# ML estimates for known or invented materials (not first-principles results)

Hg0.5625Zn0.4375Te/In0.75Al0.25As0.75Sb0.25 on InAs(001)
functional: ML-HSE06 + SOC
remark: this method failed a lab check
band offset VBM(Hg0.5625Zn0.4375Te) − VBM(In0.75Al0.25As0.75Sb0.25): 0.24 eV

CaxPb1−xHfO3 (x = 0.5)/LaInO3 heterojunction, pseudomorphic on KNbO3(001)
functional: an ML model of a dielectric-dependent hybrid + SOC
remark: this method failed a lab check
band offset CBM(LaInO3) − CBM(Ca0.5Pb0.5HfO3): -0.24 eV